Crystal; Space group; Functional; Energy offset ΔE to the next same-spin valence band [eV]
CaCoIrO6; P312, trigonal; ML-r2SCAN+U; 0.05
Cu2AsVO7; Cm, monoclinic; ML-r2SCAN; 0.05
MnTi2SnO6; R3; ML-r2SCAN+U; 0.29
SrNiF4; Cmcm, orthorhombic; ML-r2SCAN+U; 0.01